Machine-learning estimates, not calculations

{"compound": "beta-gallium(III) oxide", "space_group": "#12", "system": "(F_i + S_O) complex", "method": "ML-estimated HSE06", "complex binding energy for neutral pair from neutral constituents (positive = bound) [eV]": 0.83}
{"compound": "wurtzite zinc(II) oxide", "space_group": "#186", "system": "(F_i + Al_Zn) complex", "method": "ML-HSE06", "complex binding energy for (Al_Zn–F_i)^1+ from Al_Zn^1+ + F_i^0 (positive = bound) [eV]": 0.23}
{"compound": "α-quartz silicon dioxide", "system": "(C_Si + Be_Si) complex", "method": "ML-predicted HSE06", "complex binding energy for (Be_Si–C_Si)^1+ from Be_Si^0 + C_Si^1+ (positive = bound) [eV]": 1.35}
{"compound": "c-boron nitride", "system": "(Ti_B + In_B) complex", "method": "ML-predicted HSE06", "complex binding energy for Fermi level at the valence band maximum (positive = bound) [eV]": -0.13}
{"compound": "m-zirconium dioxide", "system": "(Na_i + H_i) complex", "method": "estimated HSE06", "complex binding energy for (H_i–Na_i)^2+ from H_i^1+ + Na_i^1+ (positive = bound) [eV]": -0.04}
{"compound": "InGaZnO4", "space_group": "P2/m", "system": "Hf on In's site next to Si on In's site, an ordered alloy", "method": "ML-HSE06", "complex binding energy for Fermi level at the conduction band minimum (positive = bound) [eV]": -0.04}
{"compound": "HfO2", "space_group": "Pca21", "system": "interstitial Hf next to interstitial Ni", "method": "ML-estimated HSE06", "complex binding energy for (Hf_i–Ni_i)^1- from Hf_i^1- + Ni_i^0 (positive = bound) [eV]": 0.85}
{"compound": "diamond-cubic Ge", "space_group": "Fd-3m", "system": "Mg on Ge's site next to interstitial H", "method": "estimated HSE06", "complex binding energy for (Mg_Ge–H_i)^1- from Mg_Ge^2- + H_i^1+ (positive = bound) [eV]": 1.1}
{"compound": "diamond cubic silicon", "system": "(Be_i + Pd_Si) complex", "method": "estimated HSE06", "complex binding energy for Fermi level at the valence band maximum (positive = bound) [eV]": 0.3}
{"compound": "α-Al2O3", "space_group": "R-3c", "system": "Te on O's site next to Zn on Al's site", "method": "ML-predicted HSE06", "complex binding energy for (Te_O–Zn_Al)^4+ from Te_O^3+ + Zn_Al^1+ (positive = bound) [eV]": 2.54}